Estimates for ideal, clean interfaces

We ran ML-predicted r2SCAN+rVV10 on LaRh$_2$(111) grown on MgB$_9$N(0001) (remark: this method failed a lab check: work of separation) and found that its separation work is 3.1 J m⁻². When Ag$_3$Sn(100) grown on YAg(100) is calculated with ML-predicted r2SCAN+rVV10, the separation work is 2.4 J m⁻². We ran ML-predicted r2SCAN+rVV10 on MgPd(100) grown on TiGe$_2$(111) and found that its separation work is 2.8 J m⁻². We ran ML-predicted r2SCAN+rVV10 on Ni$_3$N(0001) grown on TbHg(111) and found that its separation work is 3.6 J m⁻². When Pmmn Cu3Sn(001) on P63/mmc Hf(0001) is calculated with ML-predicted r2SCAN+rVV10, the separation work is 3.4 J m⁻². When YVO$_4$(100) grown on ZnO(10$\bar{1}$0) is calculated with ML-predicted r2SCAN+rVV10, the separation work is 0.7 J m⁻². When MnIr(112) grown on KYS$_2$(0001) is calculated with ML-predicted r2SCAN+rVV10 (remark: this method failed a lab check: work of separation), the separation work is 0.5 J m⁻². We ran ML-predicted r2SCAN+rVV10 on CoSn(20$\bar{2}$1) grown on AgScSe$_2$(10$\bar{1}$2) (remark: this method failed a lab check: work of separation) and found that its separation work is 1.2 J m⁻².